None of the values below was calculated or measured; each is a machine-learned estimate of what the named method would yield. Some random noise has been added.

In this work, the segregation energy per atom (most stable interface position minus a position inside the semiconductor) for interstitial Cl at the interface of BaSi (relaxed from COD 2311051) on Ge(111) (remark: an idealized interface) at the ML-r2SCAN level is about -5.4 eV.
System: the dopant-decorated vacancy Al3V in germanium after capturing the Nb_i defect; functional: ML-HSE06; neutral-interstitial binding energy: 2.47 eV.
When F substituting for Ge with a substitutional Au atom as its nearest neighbour in Ge (Fd-3m) is treated with ML-HSE06, the binding energy (neutral pair relative to its separate neutral parts, positive if bound) is about 1.6 eV.
In this work, the pair binding energy for Nb at an interstitial site and the Sc interstitial in adjacent positions in the AlAs lattice (remark: all defects neutral) at the ML-HSE06 level is 1.0 eV.
